Estimates, from a fitted model

For each compound: ML-estimated forbidden gap [eV]; ML-estimated thermal conductivity [W m⁻¹ K⁻¹]
EuSnS3 (Pnma) 1.3 1.2
Mo0.3W0.7Se2 1.6 24
Sr2B6H4S13 3.6 1.9
Cs4Hg3SbSe7 1.9 0.31
SnS0.5Se0.5 1.0 1.2
Cu2ZnSn0.6Si0.4Se4 1.3 2.2
Rb6Ba4Cu12Te13 1.6 0.74
Ag2Ho2SiSe6 2.0 0.60
Si3NiHBrO10 4.0 2.8
BaS0.94Se0.06O4 7.3 2.2
BaO0.01S0.99 3.8 4.3
Rb0.1Dy2Tl0.9CuS4 (Cmcm) 1.9 1.1
BaO4Tb2 (Pnma) 4.8 2.1
Ce2ZnSe4 2.0 1.4
Mn0.07Pt0.93O 1.0 12
PtSeO4 (P4_2/m) 2.4 5.5